## barium phosphide (Ba5P8) [C2/m, #12], P vacancy, in the growth that favours it most
ML-r²SCAN with HSE06 band edges results
remark: further charges may be stable
defect formation energy of the 0 charge state for EF at the valence band edge: 1.3 eV

## InSbP2 [I-42d], interstitial Sb, in the growth that favours it most
ML-r²SCAN+rVV10 with HSE06 band edges results
remark: further charges may be stable
defect formation energy of the 0 charge state for EF at the valence band edge: 2.7 eV

## strontium zinc oxide (SrZn2O3) [Immm, #71], substitutional Fe impurity at the Sr site, in the growth that favours it most
ML-r²SCAN with HSE06 band edges results
remark: further charges may be stable
defect formation energy of the 0 charge state for EF at the valence band edge: 1.9 eV

## strontium zinc oxide (Sr2ZnO3) [Pnma, #62], substitutional Li impurity at the Sr site, in the growth that favours it most
ML-r²SCAN with HSE06 band edges results
remark: further charges may be stable
defect formation energy of the 0 charge state for EF at the valence band edge: 1.7 eV

## BeCN2 [I-42d, #122], Pt at an interstitial site, in the growth that favours it most
ML-r²SCAN with HSE06 band edges results
remark: further charges may be stable
defect formation energy of the 0 charge state for EF at the valence band edge: 5.9 eV

## Li4BaSe3 [R-3m], interstitial H, in the growth that favours it most
ML-r²SCAN with HSE06 band edges results
remark: further charges may be stable
defect formation energy of the 0 charge state for EF at the valence band edge: 2.3 eV

## kotoite (Mg3(BO3)2), substitutional Br impurity at the O site, in the growth that favours it most
ML-r²SCAN with HSE06 band edges results
remark: further charges may be stable
defect formation energy of the 0 charge state for EF at the valence band edge: 4.8 eV

## Ca3BN3 [P-43n], N on B's site, in the growth that favours it most
ML-r²SCAN with HSE06 band edges results
remark: further charges may be stable
defect formation energy of the 0 charge state for EF at the valence band edge: 2.1 eV

## Li2Mg2(SO4)3 [Pbcn, #60], substitutional Al impurity at the Mg site, in the growth that favours it most
ML-r²SCAN with HSE06 band edges results
remark: further charges may be stable
defect formation energy of the 0 charge state for EF at the valence band edge: 3.2 eV

## RbSbS2 [P-1], interstitial H, in the growth that favours it most
ML-r²SCAN+rVV10 with HSE06 band edges results
remark: further charges may be stable
defect formation energy of the 0 charge state for EF at the valence band edge: 1.7 eV

## strontium gallium phosphide (Sr3Ga2P4) [C2/c, #15], Sr vacancy, in the growth that favours it most
ML-r²SCAN with HSE06 band edges results
remark: further charges may be stable
defect formation energy of the 0 charge state for EF at the valence band edge: 2.6 eV

## NdPS [Pnma], interstitial H, in the growth that favours it most
ML-r²SCAN with HSE06 band edges results
remark: further charges may be stable
defect formation energy of the 0 charge state for EF at the valence band edge: 1.3 eV